Calculated results with some random noise added

We ran approximate HSE06 on Y on the Hf sublattice adjacent to one N atom in place of a host O atom in Hf0.5Zr0.5O2 in hafnia's polar orthorhombic form, with Hf and Zr in alternate (001) planes and found that its (+3/+2) level measured from the valence band maximum is 1.32 eV.

When the nearest-neighbour configuration of As on the N sublattice and B on the Ga sublattice in wurtzite GaN (P63mc) is calculated with approximate HSE06, the Fermi-level-dependent binding energy at the conduction band's bottom is 0.78 eV.